CuAu$_3$Ge$_2$Al$_2$Te$_8$ (#81); ML-r2SCAN, without spin-orbit coupling, over all directions; electron band mass 0.209 m0
RhPb$_2$ on top of 4H-SiC (0001); ML-DFT (r2SCAN); areal energy density of the interface 1.17 J m⁻²
Hg$_{0.375}$Cd$_{0.125}$Mg$_{0.5}$Te/Zn$_{0.375}$Cd$_{0.5625}$Mg$_{0.0625}$Te heterojunction, (110) orientation, at the in-plane lattice constant of CdTe; ML-HSE06 + SOC (remark: this method failed a lab check); electron barrier from Hg$_{0.375}$Cd$_{0.125}$Mg$_{0.5}$Te into Zn$_{0.375}$Cd$_{0.5625}$Mg$_{0.0625}$Te 0.14 eV
amorphous antimony-tellurium-sulfur (3 at.% Sb, 77 at.% Te and 20 at.% S); ML-r2SCAN+rVV10 (remark: a learned potential made the glass); E-modulus 18.6 GPa
Sr$_4$Ca$_4$Si$_{10}$Ni$_3$Au$_3$(110) (#1); ML-DFT (r2SCAN); γ$_{surf}$ 0.93 J m⁻²
amorphous arsenic-antimony-sulfur (32 at.% As, 26 at.% Sb and 42 at.% S); an ML model of a learned potential; specific mass 4.07 g/cc
Br in Au at 700 K; ML-DFT (r2SCAN); ΔG$_{seg}$ at grain boundaries -0.55 eV
radium copper niobium sulfide RaCuNbS$_4$ (#82); ML-r2SCAN+rVV10; estimated band gap 1.74 eV